Rough figures, taken from calculations and perturbed at random.

We report the approximate DFT (r2SCAN) segregation energy (from the interior of GaN) for S incorporated on the N sublattice at the In0.25Ga0.75N-on-GaN(0001) interface (0.95×10¹⁴/cm²) as about -0.7 eV.
In the approximate r2SCAN+rVV10 with HSE06 band edges description of 1L-ZrNBr/1L-phosphorene (remark: this method failed a lab check: barrier for holes), the hole barrier from the lower sheet into the upper is 1.5 eV.
For a carbon–fluorine defect pair (C_O–F_O) in monoclinic HfO2, approximate DFT (r2SCAN) gives the lowest energy found relative to the nearest pair (charge -1, 4.72 Å apart) as about 0.25 eV.
[approximate hybrid DFT (HSE06)] The partition energy (inside Si0.75Ge0.25 less inside Si) for Cu in an interfacial interstitial site of the Si0.75Ge0.25/Si(110) heterostructure (1.19×10¹⁴/cm²) (remark: the alloy is an ordered stand-in) is 0.10 eV.
Applied to beryllium substituted for germanium or silicon at the interface of Si0.5Ge0.5 grown on Si(110) (1.19×10¹⁴/cm²) (remark: the alloy is an ordered stand-in), approximate DFT (r2SCAN) gives the energy relative to the main interface site (in place of Ge, in the interior of Si0.5Ge0.5) as -0.02 eV.
